| Compound | Space group | Functional | Interband ε2 at 1.25 eV |
|---|---|---|---|
| SrPtIn2Si | P213 | ML-r²SCAN | 16 |
| BaSr5Si2Ir2N6 | Ibam | ML-r²SCAN | 3.7 |
| Ni5AuAl4 | P4/mmm | ML-r²SCAN | 15 |
| LaAsP15Ru23 | P3 | ML-r²SCAN | 26 |
| La-Y-Mg compound LaYMg17 | R3m | ML-r²SCAN | 47 |
| Hf3Zr4CoP9Rh | P1 | ML-r²SCAN | 26 |
| In12Al2Ta6LaSr2Ge | P-3m1 | ML-r²SCAN | 31 |
| Ag-Y compound Ag3Y | C2/m | ML-r²SCAN | 25 |
| Zr-Pt compound Zr2Pt | Pnma | ML-r²SCAN | 29 |
| Hf-In-Ga-Ag compound HfIn12Ga8Ag | Pmmn | ML-r²SCAN | 70 |
| potassium calcium vanadium sulfide KCa12V4S17 | F-43m | ML-r²SCAN | 0.52 |
| V3B2Si | P6_3/mmc | ML-r²SCAN | 28 |
| Mg4Rh6CuAs6 | Im-3m | ML-r²SCAN | 25 |
| CaSr7Ge8S8 | P2_1/m | ML-r²SCAN | 2.9 |
| Dy-Y-Mg-Ru compound DyYMg6Ru2 | P1 | ML-r²SCAN | 27 |
| MgAu | Pnma | ML-r²SCAN | 32 |
| Sc-Ga compound Sc7Ga5 | C2/m | ML-r²SCAN | 31 |
| CrTiSi4 | R3 | ML-r²SCAN | 22 |
| Th3Ge2C3 | P2/m | ML-r²SCAN | 14 |
| La7Ti3Cr3Si5Rh14 | Cmmm | ML-r²SCAN | 31 |
| Y-Ni-Ru-Al compound YNiRuAl | Cm | ML-r²SCAN | 31 |
| Mg-In-Sn compound MgIn5Sn2 | Pbam | ML-r²SCAN | 55 |
| YScTeS | P2/c | ML-r²SCAN | 17 |
| Co-Pd-In compound Co2PdIn3 | P4/mmm | ML-r²SCAN | 15 |